Machine-learning estimates, not calculations

At the ML-predicted DFT-HSE06 level, Cr(i) diffusion in 4H-SiC (doubly positive) shows a migration barrier of 3.07 eV.